strontium orthosilicate (Pc, no. 7)
functional: ML-r2SCAN, quasi-harmonic to first order
average linear CTE at room temperature (r2SCAN): 10.8 ppm/°C

tristrontium silicate (I4/mcm, no. 140)
functional: ML-DFT (r2SCAN)
orientation-averaged linear expansion coefficient α(300 K): 13.1 ppm/°C

Sr16Cu7NiO28 (P1)
functional: ML-DFT (r2SCAN)
orientation-averaged linear expansion coefficient α(300 K): 12.1 ppm/°C

Ru3Cu (Pm-3m)
functional: ML-r2SCAN, quasi-harmonic to first order
average linear CTE at room temperature (r2SCAN): 9.4 ppm/°C

Cs2AgBiF6 (P1)
functional: ML-r2SCAN, quasi-harmonic to first order
average linear CTE at room temperature (r2SCAN): 21.3 ppm/°C

Ir2Zn3Sn5 (P-3)
functional: ML-DFT (r2SCAN)
orientation-averaged linear expansion coefficient α(300 K): 12.9 ppm/°C

V4Zn5CuPd9 (Cmcm, no. 63)
functional: ML-r2SCAN, quasi-harmonic to first order
average linear CTE at room temperature (r2SCAN): 13.1 ppm/°C

Ca4Hf4O11 (Pm)
functional: ML-r2SCAN, quasi-harmonic to first order
average linear CTE at room temperature (r2SCAN): 8.6 ppm/°C

Sr3GeN2 (P4/mbm, no. 127)
functional: ML-r2SCAN, quasi-harmonic to first order
average linear CTE at room temperature (r2SCAN): 13.2 ppm/°C

RaAlSi5O2N7 (P-6)
functional: ML-DFT (r2SCAN)
orientation-averaged linear expansion coefficient α(300 K): 2.9 ppm/°C

sodalite-type SrB3C3
functional: ML-r2SCAN, quasi-harmonic to first order
average linear CTE at room temperature (r2SCAN): 5.3 ppm/°C

SrCaInGaAs2 (Pmm2)
functional: ML-r2SCAN, quasi-harmonic to first order
average linear CTE at room temperature (r2SCAN): 16.2 ppm/°C

La8Sc (I4/mmm, no. 139)
functional: ML-r2SCAN, quasi-harmonic to first order
average linear CTE at room temperature (r2SCAN): 13.2 ppm/°C

MnCdGa2S5 (Cm, no. 8)
functional: ML-DFT (r2SCAN)
orientation-averaged linear expansion coefficient α(300 K): 7.5 ppm/°C

chalcopyrite BeGeP2
functional: ML-DFT (r2SCAN)
orientation-averaged linear expansion coefficient α(300 K): 5.1 ppm/°C

Tm2V3Ge4 (P21/c, no. 14)
functional: ML-r2SCAN, quasi-harmonic to first order
average linear CTE at room temperature (r2SCAN): 10.1 ppm/°C

LiAu4InSn6 (P-42m)
functional: ML-r2SCAN, quasi-harmonic to first order
average linear CTE at room temperature (r2SCAN): 17.9 ppm/°C

Ni6AsP3 (P4/mmm)
functional: ML-r2SCAN+rVV10, quasi-harmonic to first order
average linear CTE at room temperature (r2SCAN): 11.8 ppm/°C

MgBe2Br6 (Pa-3, no. 205)
functional: ML-r2SCAN, quasi-harmonic to first order
average linear CTE at room temperature (r2SCAN): 25.8 ppm/°C

LuPt2Cu3 (R3m)
functional: ML-r2SCAN, quasi-harmonic to first order
average linear CTE at room temperature (r2SCAN): 11.4 ppm/°C

ZrCo7Bi2P7 (Pnma, no. 62)
functional: ML-r2SCAN, quasi-harmonic to first order
average linear CTE at room temperature (r2SCAN): 9.7 ppm/°C

SrCaYInTe4 (P2/m, no. 10)
functional: ML-r2SCAN+rVV10
orientation-averaged linear expansion coefficient α(300 K): 14.7 ppm/°C

Y2ZrBaO6 (P4mm, no. 99)
functional: ML-DFT (r2SCAN)
orientation-averaged linear expansion coefficient α(300 K): 6.7 ppm/°C

MnTiO3 (P-3m1)
functional: ML-DFT (r2SCAN)
orientation-averaged linear expansion coefficient α(300 K): 8.5 ppm/°C

Tc2Ru3C (P-6m2)
functional: ML-DFT (r2SCAN)
orientation-averaged linear expansion coefficient α(300 K): 5.9 ppm/°C

ordered K0.25Li2.75P (Pm-3m, no. 221)
functional: ML-r2SCAN+rVV10, quasi-harmonic to first order
average linear CTE at room temperature (r2SCAN): 32.0 ppm/°C

Th8Ge4Te3O (P-42m, no. 111)
functional: ML-r2SCAN, quasi-harmonic to first order
average linear CTE at room temperature (r2SCAN): 9.0 ppm/°C

ZnTlGaO4 (P1, no. 1)
functional: ML-DFT (r2SCAN)
orientation-averaged linear expansion coefficient α(300 K): 4.7 ppm/°C

GaTi3N4 (P-6m2, no. 187)
functional: ML-DFT (r2SCAN)
orientation-averaged linear expansion coefficient α(300 K): 9.8 ppm/°C

Ta3Ge (Pm-3n, no. 223)
functional: ML-DFT (r2SCAN)
orientation-averaged linear expansion coefficient α(300 K): 7.6 ppm/°C

Mg4PtAu (R-3m, no. 166)
functional: ML-DFT (r2SCAN)
orientation-averaged linear expansion coefficient α(300 K): 14.4 ppm/°C

PdSi3P4 (I-42m, no. 121)
functional: ML-r2SCAN, quasi-harmonic to first order
average linear CTE at room temperature (r2SCAN): 5.8 ppm/°C